Surrogate-model predictions for possibly hypothetical materials.

monoclinic Ge₂LaAgHf₄O₁₂ (C2/m) / ML-r²SCAN / G 61 GPa
tetragonal LaMg₂PN₄ (I-42m) / ML-r²SCAN (remark: without LO-TO splitting) / highest optical phonon frequency at Γ 884 cm⁻¹
trigonal Mg₃Sc₄As₂Pt₃O₁₈ (P-31m), antisite Sc on the Pt sublattice (Sc(Pt)) / ML-HSE06 (remark: further charges may be stable) / transition level ε(-/0) measured from the VBM 0.59 eV
monoclinic Tb₃Si₂O₈I (C2/c), (2 0 -1) surface, from the bulk band edges / ML-HSE06 (remark: 4f levels left out) / IP 7.29 eV